A fitted model's guesses for materials that may not exist.

Crystal	Method	Remark	CBM of the second layer relative to the first layer [eV]
GaAsSb (93.75% Sb)–In₀.₉₃₇₅Al₀.₀₆₂₅As₀.₄₃₇₅P₀.₅₆₂₅ heterointerface, pseudomorphic on In₀.₇₅Ga₀.₂₅As(001)	ML-HSE06 with spin–orbit coupling	this method failed a lab check	-0.57